# Estimates from a network trained on simulations for materials that may not exist

cubic PbTiO3(110)/orthorhombic SrZrO3(001) by ML-r²SCAN+rVV10 with HSE06 band edges => valence offset (film less substrate) 1.03 eV
F-43m ZnS(110) on P21 HfZrO4(10-2) [ferroelectric hafnia (210)] by ML-r²SCAN+rVV10 with HSE06 band edges => valence offset (film less substrate) 1.76 eV
P213 RuSi(110) on P63/mmc MoTe2(0001) by ML-r²SCAN+rVV10 with HSE06 band edges => valence offset (film less substrate) 0.46 eV
GeSe(100)/InGaP2(100) [zincblende (110)] by ML-r²SCAN+rVV10 with HSE06 band edges => valence offset (film less substrate) 0.22 eV